Please note that all values here are machine-learned estimates of the indicated method's results, not actual calculations or measurements. Some random noise has been added.

For the relaxed separation energy per unit area of the Sb(0001)/CoSi2(111) (fluorite structure) interface with 3.6 atoms/nm² of S (remark: this method has passed no lab check, and failed one on pairs that react), estimated r2SCAN+rVV10 yields about 0.5 J m⁻².
[estimated HSE] The total binding energy (fully separated minus clustered, neutral charge states throughout) for the BAl2V cluster in diamond-cubic Ge is 0.86 eV.
Note on the B-C pair (B_Ge–Cᵢ) in zinc-blende SiGe (F-43m, an ordered alloy): binding energy (positive if they attract) (between neutral defects) with estimated HSE is about 1.91 eV.
The predicted interfacial work of separation (both surfaces relaxed, impurity retained by the one that binds it more strongly) for TiN(001) on CaF2(110) (fluorite structure) with 6.0 atoms of O per square nanometre trapped beneath the film (remark: not checked against measurements), using estimated r²SCAN, is about 0.6 J m⁻².
Going by estimated r2SCAN+rVV10, the relaxed film-substrate work of separation for the Pd(111)/Mo2C(101) (ζ-Fe2N structure) stack with F at 0.14 monolayer coverage between the layers (remark: this method has passed no lab check, and failed one on pairs that react) should be 2.5 J m⁻².
In the estimated HSE description of the Fe–Ru complex (Fe_Ge–Ru_i) in diamond-cubic germanium, the pair binding energy (neutral defects, energy released on pairing) is about 2.0 eV.
The estimated r²SCAN prediction for the segregation energy per atom (most stable interface position minus a position inside the semiconductor) of YIn (relaxed from COD 1539397) on Si(111) with Sn at a site normally held by Si at the interface (remark: an idealized interface) is about -0.6 eV.
Within estimated r²SCAN, the impurity-modified work of separation for a layer of Ba(110) on a substrate of Ni2Si(210) (Co2Si structure) with an amount of Mn equivalent to 1.57 ML sandwiched between them (remark: not checked against measurements) comes to 2.0 J m⁻².
If you need the attachment energy (one extra neutral interstitial joining a neutral cluster, positive if bound) for an extra Au atom between lattice sites trapped by a vacant site bordered by four P in substitutional positions in diamond-cubic germanium (No. 227), estimated HSE gives 4.06 eV.
The estimated r²SCAN result for the work of separation of SrSnO3(001) (orthorhombic perovskite structure) coated with Pd(111), with 4.3 atoms of Zr per square nanometre at the boundary (remark: not checked against measurements) is about 2.19 J m⁻².
With the estimated r2SCAN+rVV10 functional, the work of separation (relaxed, with the impurity staying on whichever surface gives the lower energy) for Ir(111)/Ta2O5(111) (B-type pentoxide structure) with N at 0.62 monolayer coverage between film and substrate (remark: this method failed a lab check: a work of adhesion's change between two substrates) works out to 1.00 J m⁻².
Result for interstitial Zr at the interface of Pt (fcc) on Si(100) (remark: an idealized interface), estimated r²SCAN level, segregation energy (negative when the best interface site is more stable than a site inside the semiconductor): about -3.6 eV.
Property: association energy for neutral defects (energy cost of separating the pair); system: Ag$_{\mathrm{i}}$–Vac$_{\mathrm{Al}}$ in alpha-alumina (R$\bar{3}$c); estimated HSE value: about 11.06 eV.
This section concerns the Mo(110)/VB(101) (CrB structure) boundary decorated with 1.4e15 Mn atoms per square centimetre (remark: not checked against measurements), whose interfacial work of separation (both surfaces relaxed, impurity retained by the one that binds it more strongly) in estimated r²SCAN is 4.9 J m⁻².
Estimated r²SCAN segregation energy per dopant atom for an extra Pd atom between lattice sites sitting between the Re (hcp) film and the Ge(100) surface (remark: an idealized interface): -1.6 eV.
At the estimated r²SCAN level, the energy of segregation (dopant at the optimal interface site minus dopant in the semiconductor) for Re on Si(100) with a single Mg atom replacing Si at the interface (remark: an idealized interface) is about -3.3 eV.
For the complex formed when a single Sc interstitial joins the vacancy-dopant cluster Sb4V in Si (silicon), the sequential binding energy (energy with which the preformed neutral cluster holds one further neutral interstitial) expected from estimated HSE is 1.49 eV.
